Estimates from a network trained on simulations (not first-principles results).

HgCd₂Se₂Te [No. 36] was studied in ML-r2SCAN and r2SCAN+rVV10, where its electronic zero-frequency reflectivity R(0) equals 0.234.
Within ML-r2SCAN, SnS₂O₈ [No. 13] is found to have an electronic zero-frequency reflectivity R(0) of 0.0590.
Within ML-HSE06, Ca3Ge2O7 [Cmc21] is found to have an electronic zero-frequency reflectivity R(0) of 0.096.
Within ML-r2SCAN and r2SCAN+rVV10, K2NaGaP2S7 [Fdd2] is found to have an electronic zero-frequency reflectivity R(0) of 0.100.
BaCaGa₄O₈ [No. 44] was studied in ML-HSE06, where its electronic zero-frequency reflectivity R(0) equals 0.079.
Mg₈Ta₅O₁₆ [No. 1] was studied in ML-HSE06, where its electronic zero-frequency reflectivity R(0) equals 0.135.
Within ML-HSE06, Ca₂SeS [No. 166] is found to have an electronic zero-frequency reflectivity R(0) of 0.137.
Ca₃Al₃N₅ [No. 2] was studied in ML-HSE06, where its electronic zero-frequency reflectivity R(0) equals 0.130.
CsTiF₃ [No. 187] was studied in ML-HSE06, where its electronic zero-frequency reflectivity R(0) equals 0.0622.
Mg₂TeSiN₄ [No. 121] was studied in ML-HSE06, where its electronic zero-frequency reflectivity R(0) equals 0.165.
In₄Ga₂Ag₆Te₉S₃ [No. 5] was studied in ML-r2SCAN and r2SCAN+rVV10, where its electronic zero-frequency reflectivity R(0) equals 0.252.
NaCd₂GaSe₂Te₂ [No. 8] was studied in ML-r2SCAN and r2SCAN+rVV10, where its electronic zero-frequency reflectivity R(0) equals 0.193.
MgAs(CO3)2 [R-3] was studied in ML-r2SCAN+U and HSE06, where its electronic zero-frequency reflectivity R(0) equals 0.085.
TlCdHfF₇ [No. 63] was studied in ML-r2SCAN and HSE06, where its electronic zero-frequency reflectivity R(0) equals 0.0505.
Within ML-r2SCAN and r2SCAN+rVV10, inverse perovskite Sr₃GeO [No. 62] is found to have an electronic zero-frequency reflectivity R(0) of 0.295.
Sr₂SiSe₂S₂ [No. 11] was studied in ML-HSE06, where its electronic zero-frequency reflectivity R(0) equals 0.139.
Mo₃MnO₇ [No. 6] was studied in ML-HSE06, where its electronic zero-frequency reflectivity R(0) equals 0.221.
Within ML-HSE06, FeScGeO₅ [No. 15] is found to have an electronic zero-frequency reflectivity R(0) of 0.111.
Na₅NbO₅ [No. 15] was studied in ML-r2SCAN, where its electronic zero-frequency reflectivity R(0) equals 0.0655.
SrMo₂O₇ [No. 1] was studied in ML-HSE06, where its electronic zero-frequency reflectivity R(0) equals 0.095.
Within ML-HSE06, BaZr2O5 [C2/m] is found to have an electronic zero-frequency reflectivity R(0) of 0.106.
Within ML-HSE06, C₃₅H₂₄N₂O₁₄Rh₂ [No. 2] is found to have an electronic zero-frequency reflectivity R(0) of 0.078.
K₄PbCl₆ [No. 167] was studied in ML-HSE06, where its electronic zero-frequency reflectivity R(0) equals 0.0585.
Lu₂GeO₅ [No. 14] was studied in ML-r2SCAN, where its electronic zero-frequency reflectivity R(0) equals 0.099.
BaTiIrO6 [R-3] was studied in ML-HSE06, where its electronic zero-frequency reflectivity R(0) equals 0.156.
Sr₂MnMoO₆ [No. 14] was studied in ML-HSE06, where its electronic zero-frequency reflectivity R(0) equals 0.142.
Within ML-r2SCAN, RuC4O4 [Ibam] is found to have an electronic zero-frequency reflectivity R(0) of 0.108.
Be3Ge2O7 [P-3] was studied in ML-HSE06, where its electronic zero-frequency reflectivity R(0) equals 0.069.
Within ML-HSE06, Cs6Co3Ge3Te4O8 [P1] is found to have an electronic zero-frequency reflectivity R(0) of 0.101.
Within ML-r2SCAN, Sr3ON4 [I4/mmm] is found to have an electronic zero-frequency reflectivity R(0) of 0.169.
Al₂₇P₂₆N [No. 216] was studied in ML-r2SCAN, where its electronic zero-frequency reflectivity R(0) equals 0.212.
AgPdNbO₄ [No. 53] was studied in ML-HSE06, where its electronic zero-frequency reflectivity R(0) equals 0.158.